Machine-learning estimates, not calculations

{"formula": "tetragonal Ir3Si(001)/hexagonal LaCu2(0001)", "xc": "surrogate r2SCAN+rVV10", "work of separation per unit area [J m-2]": 3.84}
{"formula": "orthorhombic Ta3S2(010)/L12 VRh3(100)", "xc": "surrogate r2SCAN+rVV10", "work of separation per unit area [J m-2]": 2.02}
{"formula": "orthorhombic Mo2C(101)/spinel ZnAl2S4(111)", "xc": "surrogate r2SCAN+rVV10", "remark": "this method failed a lab check: work of separation", "work of separation per unit area [J m-2]": 2.56}
{"formula": "rhombohedral BiAlO3(11-20)/perovskite GdScO3(100)", "xc": "surrogate r2SCAN+rVV10", "work of separation per unit area [J m-2]": 2.96}
{"formula": "Pm-3m TbHg(111) on P63/mmc Tm(0001)", "xc": "surrogate r2SCAN+rVV10", "work of separation per unit area [J m-2]": 2.34}
{"formula": "C2/m NbAs2(20-1) on P63/mcm Zr5Si3(10-10)", "xc": "surrogate r2SCAN+rVV10", "work of separation per unit area [J m-2]": 3.59}
{"formula": "hexagonal FeSn(20-21)/hexagonal SrAs(10-10)", "xc": "surrogate r2SCAN+rVV10", "remark": "this method failed a lab check: work of separation", "work of separation per unit area [J m-2]": 1.38}
{"formula": "cubic Si(100)/antiperovskite Na3OCl(100)", "xc": "surrogate r2SCAN+rVV10", "work of separation per unit area [J m-2]": 1.83}